However they are worded, all statements below give machine-learned estimates of the named method's results, not calculations or measurements. Some random noise has been added.

Estimated pair binding energy (energy cost of separating the pair) for neutral pair from neutral constituents for the Cl-Zn pair ($\mathrm{Cl_{i}}$–$\mathrm{Zn_{i}}$) in zinc-blende AsB (surrogate HSE06): 1.4 eV.
Question: For Ti on the Zn site adjacent to a S interstitial defect in zinc-blende ZnSe, what is the binding energy (positive if they attract) (between neutral defects) in surrogate HSE06? Answer: 2.8 eV.
The surrogate HSE06 complex binding energy (neutral pair from neutral constituents, > 0 is attractive) for Si at the Hf position complexed with Zr at an interstitial site in ferroelectric orthorhombic HfO2 is 3.48 eV.
Note that the surrogate HSE06 binding energy (positive if they attract) (between neutral defects) for Pd on N's site next to interstitial Ag in Si2N2O (Cmc21) is 3.4 eV.
Based on surrogate HSE06, the binding energy (positive if they attract) (between neutral defects) for a titanium–hydrogen defect pair (Ti_La–H_i) in A-lanthanum oxide is estimated at 1.6 eV.
For the tellurium-boron pair (TeO–BZr) in baddeleyite (ZrO₂), the binding energy of the complex (positive if bound) for neutral defects expected from surrogate HSE06 is about 3.5 eV.
The surrogate HSE06 number for the association energy (neutral defects, positive = bound) of an In–Ni defect pair (In_Zr–Ni_i) in zircon (ZrSiO4) is about 5.1 eV.
The binding energy (neutral pair from neutral constituents, positive if bound) obtained with surrogate HSE06 for a Nb dopant on a Hf site adjacent to W in an interstitial position (Nb_Hf–W_i) in m-hafnia is about 1.1 eV.
According to surrogate HSE06, the binding energy (energy cost of separating the pair) for neutral pair from neutral constituents for the (Sr<sub>N</sub>–Mn<sub>i</sub>) defect complex in orthorhombic disilicon dinitride oxide (Cmc2<sub>1</sub>) equals about 5.11 eV.
For interstitial chromium complexed with a substitutional nitrogen impurity at the carbon site in 4H-SiC, the complex binding energy for neutral defects (> 0 is attractive) at the surrogate HSE06 level of theory is 1.5 eV.
Evaluating the pairing energy (isolated defects minus complex) for neutral defects for a complex of a Bi-on-Sb substitution and a N-on-Sb substitution in zincblende GaSb (F-43m, no. 216) with surrogate HSE06 gives about 0.21 eV.
As for Bi on C's site next to Ca on Si's site in 4H-SiC (P63mc), the binding energy (positive = bound) for neutral defects with surrogate HSE06 comes out at 2.8 eV.
With the surrogate HSE06 functional, the pair dissociation energy (energy needed to split the neutral pair into isolated neutral defects) for an extra Cr atom on the monolayer adjacent to the S vacancy in 1L-WS2 works out to 3.2 eV.
